SrZnInSiSn [P3̄m1] / ML-DFT (r2SCAN) / bulk modulus 49.1 GPa
In₂LiSi [P6̄m2] / ML-r2SCAN+rVV10 / bulk modulus 48.8 GPa
InAl₄S₇(110) surface [Pmn2₁] / ML-r2SCAN+rVV10 / ionization potential 5.86 eV
β-Al1.5In0.5O3/β-Al0.5Ga1.5O3 on β-Ga2O3(010) / an ML model of a dielectric-dependent hybrid with spin–orbit coupling (remark: this method failed a lab check) / electron barrier from the first layer into the second -0.32 eV
Tm₄AgSb₃ [Pmm2] / ML-DFT (r2SCAN) / bulk modulus 72 GPa
FeNi₂SnSb₄O₁₄ [Cm] / ML-r2SCAN+U and HSE06 / electronic permittivity 4.38
RaAg₂GeSe₄ [I4̄2m] / ML-DFT (r2SCAN) / hole mass 0.44 m_e
H₃PO₃ [Pna2₁] / ML-r2SCAN and r2SCAN+rVV10 / static permittivity 4.23
Cs4BePd2F14 [Fm-3m] / ML-DFT (r2SCAN) (remark: without LO-TO splitting) / top optical phonon 748 cm⁻¹
CSi3S6 [R-3] / ML-DFT (r2SCAN) / estimated band gap 2.06 eV
Pmc21 ScAlN2(010) [wurtzite (10-10)] on Pm-3m SrTiO3(110) / ML-r2SCAN+rVV10 (remark: this method failed a lab check) / work of separation 1.49 J/m²
Fe9C2 [P321], (01-11) surface / ML-DFT (r2SCAN) / work function 4.24 eV
ScRu on ZnO(000-1) / ML-r2SCAN with HSE06 band edges (remark: this method failed a lab check) / electron barrier -0.09 eV
Ni2Bi5Ir2Ru5 [Amm2], (102) surface / ML-DFT (r2SCAN) / work function 4.22 eV
Rb₃Ag₃P₂S₄O₄ [P1̄], Ag vacancy / ML-r2SCAN with HSE06 band edges (remark: further charges may be stable) / transition level above valence band (0/-1) 0.71 eV
P-3m1 CaMg2Bi2(0001) on P63mc ZnS(0001)B, fit 2 / ML-r2SCAN+rVV10 (remark: this method failed a lab check) / work of separation 0.89 J/m²
CaMg₄Si₂ [R3̄m] / ML-DFT (r2SCAN) / energy of formation -0.19 eV per atom
Sr4In2Te2S5 [P4/mbm] / ML-r2SCAN and r2SCAN+rVV10 / electronic permittivity 5.88
AgZn₆Al₂ [C2/m] / ML-DFT (r2SCAN) / bulk modulus 88 GPa
film of Sb (0001) on Zr-terminated orthorhombic perovskite-type SrZrO₃ (101) / ML-r2SCAN+rVV10 (remark: this method failed a lab check) / work of separation 0.41 J/m²
Be5Au on α-Ga2O3(0001) / ML-r2SCAN with HSE06 band edges (remark: this method failed a lab check) / electron barrier -0.23 eV
a-Ge–As–Sb–Te (41 at.% Ge, 27 at.% As, 21 at.% Sb and 11 at.% Te) / ML-r2SCAN with HSE06's shift (remark: a learned potential made the glass; this method failed a lab check) / estimated Tauc gap 0.27 eV
S₂O₅F₂(110) surface [P4̄2₁c] / ML-r2SCAN+rVV10 / surface energy 0.10 J/m²
Ge/AlₓGa₁₋ₓAs (x = 0.5625) interface, pseudomorphic on InP(001) / ML-HSE06 with spin–orbit coupling (remark: this method failed a lab check) / electron barrier from the first layer into the second 0.51 eV
TiVW3Cd [P4/nmm] / ML-DFT (r2SCAN) / energy of formation -0.03 eV per atom
KAc₂NbO₆ [C2/m] / ML-DFT (r2SCAN) / estimated band gap 4.08 eV
CsRb₂CdF₅ [Immm] / ML-DFT (r2SCAN) / static permittivity 8.2
a-Ta–As–Te–Se (8 at.% Ta, 5 at.% As, 11 at.% Te and 76 at.% Se) / ML-r2SCAN+rVV10 (remark: a learned potential made the glass) / density 4.77 g/cm³
Sc₃CrS₆ [R3̄], Sc–S antisite pair, charge: 0 / ML-DFT (r2SCAN) / energy to exchange two nearby atoms 7.75 eV
TaSi₂ (0001) (P6₄22) contact to Sc₂O₂S (0001) (P6₃/mmc) / ML-r2SCAN+rVV10 with HSE06 band edges (remark: this method failed a lab check) / electron barrier 0.87 eV
SnRe₂O₆ [P3̄1m], Sn-site Pd, in the growth that favours it most / ML-r2SCAN with HSE06 band edges (remark: further charges may be stable) / formation energy with Fermi level in mid gap 1.25 eV
Cu₂ZnSiSeS₃ [Pc] / ML-DFT (r2SCAN) / electronic permittivity by r2SCAN 6.97